Within ML-r2SCAN+rVV10, C18H8F2S2 in P21/c is found to have a m_e* of 3.5 m_e.
Within ML-r²SCAN, Ba2RaSrSi2O8 in C2/c is found to have a m_e* of 0.46 m_e.
Within ML-r2SCAN+U, SrMgMnO3 in I41/a is found to have a m_e* of 0.43 m_e.
Tl2Sn2NpS6 in C2/m was studied in ML-r2SCAN+rVV10, where its m_e* equals 7.1 m_e.
AlGeSe in P213 was studied in ML-r²SCAN, where its m_e* equals 0.74 m_e.
Y3CuSnS7 in P63 was studied in ML-r²SCAN, where its m_e* equals 0.82 m_e.
Within ML-r²SCAN, CaLa2HfO6 in P21 is found to have a m_e* of 4.2 m_e.
Ac4Cd2CuIrO11 in P1 was studied in ML-r²SCAN, where its m_e* equals 7.0 m_e.